Surrogate-model predictions

diamond-cubic Ge, O at an interstitial site immediately neighbouring a single O interstitial
functional: ML-HSE06
binding energy (positive if they attract) (between neutral defects): 0.6 eV

bulk hexagonal BN, nearest-neighbour configuration of Ca substituting for B and substitutional Cd on the B site
functional: ML-estimated HSE06
reaction energy gain for Ca_B(+1) + Cd_B(+1) → Ca_B–Cd_B(+2): 1.17 eV

diamond cubic Si, vacancy of Si next to interstitial Co
functional: surrogate HSE06
binding energy of the pair in charge state -2: 2.01 eV

bulk 2H-WS2, Ca on W's site next to interstitial H
functional: ML-predicted HSE06
binding energy (positive if they attract) (Fermi level at the conduction band's bottom): 0.84 eV

Hf0.5Zr0.5O2 in hafnia's polar orthorhombic form, with Hf and Zr in alternate (001) planes, S replacing an O atom next to a Be_i interstitial
functional: ML-predicted HSE06
binding energy (positive if they attract) (S_O(-1) + Be_i(-2) → S_O–Be_i(-3)): 0.6 eV

hexagonal GaN, La on Ga's site next to Mn on Ga's site
functional: estimated HSE06
fixed-charge binding energy (q = +2): 0.36 eV

zinc-blende InP, Si on the In sublattice directly beside N occupying one P site
functional: ML-predicted HSE06
binding energy (positive if they attract) (Fermi level at the conduction band's bottom): -0.09 eV

MgO (Fm-3m), complex of an Ag_Mg substitution and titanium at a magnesium site
functional: ML-estimated HSE06
binding energy (attraction positive) for Ag_Mg(-1) + Ti_Mg(+1) → Ag_Mg–Ti_Mg(0): 0.58 eV

zinc-blende ZnSe (F-43m), Ge at a site normally held by Zn adjacent to an interstitial Mn atom
functional: ML-HSE06
binding energy at E_F = the conduction band's bottom: 0.62 eV

β-Ga2O3 (C2/m), Ag occupying one Ga site directly beside N on the O sublattice
functional: estimated HSE06
pair binding energy at total charge +3: 2.86 eV

wurtzite AlN (P63mc), Se at a N site beside a Mg atom occupying an Al site
functional: ML-predicted HSE06
neutral-state association energy: 5.43 eV

alpha-quartz SiO2 (P3221), nearest-neighbor pair of interstitial Li and an As_Si substitution
functional: ML-HSE06
binding energy (positive if they attract) (As_Si(0) + Li_i(+1) → As_Si–Li_i(+1)): 0.31 eV

monoclinic HfO2, defect pair of copper at an interstitial site and vanadium at an interstitial site
functional: ML-estimated HSE06
binding energy (positive means attraction) for Cu_i[+1] + vanadium_i[-1] → (Cu_i–vanadium_i)[0]: 0.94 eV

zinc-blende SiGe (F-43m), nearest-neighbour pair of the Al-on-Si substitution and the H_i defect, an ordered alloy
functional: ML-HSE06
reaction energy gain for Al_Si(-1) + H_i(+1) → Al_Si–H_i(0): 0.69 eV

monoclinic ZrO2, complex of a C atom occupying a Zr site and interstitial Li
functional: surrogate HSE06
charge-conserving binding energy for C_Zr(0) + Li_i(+1) → C_Zr–Li_i(+1): 1.19 eV

hafnon, HfSiO4, Mn_Hf-Cl_i pair
functional: estimated HSE06
binding energy of the pair in charge state +1: 1.02 eV

cubic GaSb, P substituting for Sb next to a vacancy on the Sb site
functional: surrogate HSE06
complex binding energy, P_Sb(0) + v_Sb(-1) → P_Sb–v_Sb(-1): 0.24 eV

diamond, B_C-Mn_i pair
functional: estimated HSE06
complex binding energy for total charge -1: 0.52 eV

hexagonal La2O3, Mg-on-La substitution and the H_i defect on neighbouring sites
functional: ML-estimated HSE06
binding energy (attraction positive) for Mg_La(-1) + H_i(-1) → Mg_La–H_i(-2): 0.04 eV

4H-SiC, Ru_C substitutional defect immediately neighbouring an extra H atom between lattice sites
functional: ML-estimated HSE06
binding energy of the neutral pair: 2.59 eV

orthorhombic Si2N2O, In replacing a Si atom paired with an extra, interstitial Cr atom
functional: estimated HSE06
binding energy with the Fermi level at mid-gap: 1.17 eV

cubic Sc2O3, one P atom in place of a host Sc atom directly beside a single Mn interstitial
functional: ML-estimated HSE06
binding energy (positive if they attract) (P_Sc(-2) + Mn_i(-1) → P_Sc–Mn_i(-3)): 2.12 eV

rhombohedral LaAlO3 (R-3c), Lu_La-Cu_i complex
functional: ML-estimated HSE06
binding energy at E_F = the conduction band's bottom: 0.33 eV

α-Al2O3 (R-3c), P on Al's site next to Ta on Al's site
functional: ML-predicted HSE06
binding energy for all-neutral constituents: 1.98 eV